Sb on Se's site in AgPb3SiSe4Br3 [P63] was studied in ML-r2SCAN, against HSE06's band edges, where its deepest defect transition level, from the nearer of the VBM and CBM equals 1.1 eV.

Interstitial Cl in InGa7Sb8 [F-43m] was studied in ML-r2SCAN+rVV10, against HSE06's band edges, where its deepest defect transition level, from the nearer of the VBM and CBM equals 0.16 eV.

Rh incorporated on the Tm sublattice in CuTmO2 [P6_3/mmc] was studied in ML-r2SCAN, against HSE06's band edges (remark: 4f levels left out), where its deepest defect transition level, from the nearer of the VBM and CBM equals 1.5 eV.

Within ML-r2SCAN+rVV10, against HSE06's band edges, W on the Nb site (W(Nb)) in Br9Nb2S4Tl5 [No. 71] is found to have a deepest defect transition level, from the nearer of the VBM and CBM of 0.9 eV.

Within ML-r2SCAN, against HSE06's band edges, interstitial S in Zn2GeO4 [Pbca] is found to have a deepest defect transition level, from the nearer of the VBM and CBM of 1.6 eV.

Co on the Sn site (Co(Sn)) in AsMgPSn [No. 24] was studied in ML-r2SCAN+rVV10, against HSE06's band edges, where its deepest defect transition level, from the nearer of the VBM and CBM equals 0.7 eV.

Within ML-r2SCAN, against HSE06's band edges, Ga on As's site in ScAsO4 [I41/amd] is found to have a deepest defect transition level, from the nearer of the VBM and CBM of 2.0 eV.

Mn on the Bi site (Mn(Bi)) in Bi2O6S [No. 15] was studied in ML-r2SCAN, against HSE06's band edges, where its deepest defect transition level, from the nearer of the VBM and CBM equals 1.7 eV.

Within ML-r2SCAN+rVV10, against HSE06's band edges, a H interstitial (H(i)) in BaCuDyTe3 [No. 63] (remark: 4f levels left out) is found to have a deepest defect transition level, from the nearer of the VBM and CBM of 0.43 eV.

Within ML-r2SCAN, against HSE06's band edges, Mn on Si's site in MgCdSi2P4 [I-4] is found to have a deepest defect transition level, from the nearer of the VBM and CBM of 0.9 eV.

Interstitial Mg in HfTiO4 [P21212] was studied in ML-r2SCAN, against HSE06's band edges, where its deepest defect transition level, from the nearer of the VBM and CBM equals 0.6 eV.

Within ML-r2SCAN, against HSE06's band edges, interstitial K in HgBe7Te8 [P1] is found to have a deepest defect transition level, from the nearer of the VBM and CBM of 0.49 eV.